Estimated by a model fitted to DFT

1. oP10-CrB4(001)/orthorhombic copper germanide (100) junction: estimated r2SCAN+rVV10 work of separation 3.5 J/m²
2. rhombohedral Ti8C5(01-12)/tetragonal strontium disulfide (001) junction: estimated r2SCAN+rVV10 (remark: this method failed a lab check: work of separation) work of separation 3.2 J/m²